Machine-learning estimates, not calculations

According to ML-predicted HSE06, a complex of S at the O position and Si at the Zr position in m-ZrO$_{2}$ has a pair binding energy for $\mathrm{S_{O}}^{4+}$ + $\mathrm{Si_{Zr}}^{0}$ → ($\mathrm{S_{O}}$–$\mathrm{Si_{Zr}}$)$^{4+}$ (energy cost of separating the pair) of 2.72 eV.

According to ML-predicted HSE06, a complex of F at the N position and Si at the N position in hexagonal BN has a pair binding energy for $\mathrm{F_{N}}^{+}$ + $\mathrm{Si_{N}}^{+}$ → ($\mathrm{F_{N}}$–$\mathrm{Si_{N}}$)$^{2+}$ (energy cost of separating the pair) of 0.9 eV.

According to surrogate HSE06, a complex of Ta at the Hf position and the Cu interstitial in m-HfO$_{2}$ has a pair binding energy for $\mathrm{Ta_{Hf}}^{-}$ + $\mathrm{Cu_{i}}^{-}$ → ($\mathrm{Ta_{Hf}}$–$\mathrm{Cu_{i}}$)$^{2-}$ (energy cost of separating the pair) of 0.28 eV.

According to surrogate HSE06, a complex of F at the N position and the Cr interstitial in wurtzite GaN [No. 186] has a pair binding energy for n-type limit, E$_{F}$ = E$_{c}$ (energy cost of separating the pair) of 1.14 eV.

At the estimated HSE06 level, a complex of Fe at the Al position and Fe at the Al position in θ-Al$_{2}$O$_{3}$ shows a pair binding energy for $\mathrm{Fe_{Al}}^{-}$ + $\mathrm{Fe_{Al}}^{0}$ → ($\mathrm{Fe_{Al}}$–$\mathrm{Fe_{Al}}$)$^{-}$ (energy cost of separating the pair) of 0.27 eV.

According to ML-estimated HSE06, a complex of the F interstitial and the Li interstitial in zinc-blende InP [No. 216] has a pair binding energy for $\mathrm{F_{i}}^{+}$ + $\mathrm{Li_{i}}^{+}$ → ($\mathrm{F_{i}}$–$\mathrm{Li_{i}}$)$^{2+}$ (energy cost of separating the pair) of -0.05 eV.

At the estimated HSE06 level, a complex of Sn at the C position and Ti at the Si position in 4H-SiC shows a pair binding energy for p-type limit, E$_{F}$ = E$_{v}$ (energy cost of separating the pair) of 0.91 eV.

According to ML-estimated HSE06, a complex of Mg at the Al position and Se at the N position in wurtzite AlN has a pair binding energy for $\mathrm{Mg_{Al}}^{0}$ + $\mathrm{Se_{N}}^{+}$ + h⁺ → ($\mathrm{Mg_{Al}}$–$\mathrm{Se_{N}}$)$^{2+}$ (energy cost of separating the pair) of 1.42 eV.

According to ML-estimated HSE06, a complex of Al at the Ga position and Zn at the Ga position in cubic GaAs has a pair binding energy for $\mathrm{Al_{Ga}}^{0}$ + $\mathrm{Zn_{Ga}}^{-}$ → ($\mathrm{Al_{Ga}}$–$\mathrm{Zn_{Ga}}$)$^{-}$ (energy cost of separating the pair) of 0 eV.

At the ML-estimated HSE06 level, a complex of Sc at the Zn position and Si at the O position in InGaZnO$_{4}$ [No. 10] (ordered mixed crystal) shows a pair binding energy for n-type limit, E$_{F}$ = E$_{c}$ (energy cost of separating the pair) of 0.87 eV.

At the ML-estimated HSE06 level, a complex of the Cu interstitial and the Cu interstitial in ZrSiO$_{4}$ [No. 141] shows a pair binding energy for $\mathrm{Cu_{i}}^{-}$ + $\mathrm{Cu_{i}}^{+}$ → ($\mathrm{Cu_{i}}$–$\mathrm{Cu_{i}}$)$^{0}$ (energy cost of separating the pair) of 1.41 eV.

At the surrogate HSE06 level, a complex of Be at the La position and Na at the La position in hexagonal La$_{2}$O$_{3}$ [No. 164] shows a pair binding energy for $\mathrm{Be_{La}}^{3-}$ + $\mathrm{Na_{La}}^{2-}$ → ($\mathrm{Be_{La}}$–$\mathrm{Na_{La}}$)$^{5-}$ (energy cost of separating the pair) of -0.47 eV.

According to ML-estimated HSE06, a complex of a Pd substitutional and a Ge vacancy in diamond-cubic Ge has a pair binding energy for p-type limit, E$_{F}$ = E$_{v}$ (energy cost of separating the pair) of 1.43 eV.

At the ML-HSE06 level, a complex of Ga at the Si position and the Mn interstitial in zinc-blende Si$_{0.5}$Ge$_{0.5}$ (ordered mixed crystal) shows a pair binding energy for n-type limit, E$_{F}$ = E$_{c}$ (energy cost of separating the pair) of 0.2 eV.

According to ML-HSE06, a complex of Br at the Se position and a W-site vacancy in 2H-WSe$_{2}$ [No. 194] has a pair binding energy for neutral pair from neutral constituents (energy cost of separating the pair) of 2.15 eV.

According to ML-HSE06, C on O's site next to Fe on Si's site in alpha-quartz SiO2 [P3221] has a pair binding energy for neutral pair from neutral constituents (energy cost of separating the pair) of 2.6 eV.

According to surrogate HSE06, a complex of Sn at the In position and Y at the In position in bixbyite In$_{2}$O$_{3}$ has a pair binding energy for E$_{F}$ = E$_{v}$ + E$_{g}$/2 (energy cost of separating the pair) of 0.02 eV.

At the ML-HSE06 level, a complex of Mo at the Zn position and S at the Te position in cubic ZnTe shows a pair binding energy for n-type limit, E$_{F}$ = E$_{c}$ (energy cost of separating the pair) of 0.32 eV.

According to ML-predicted HSE06, Sc on Zr's site next to Si on O's site in HfZrO4 [Pc] (an ordered alloy) has a pair binding energy for Fermi level at the host's own trapped hole's level (energy cost of separating the pair) of 1.26 eV.

According to ML-predicted HSE06, a complex of Si at the As position and the Co interstitial in cubic BAs has a pair binding energy for neutral pair from neutral constituents (energy cost of separating the pair) of 2.31 eV.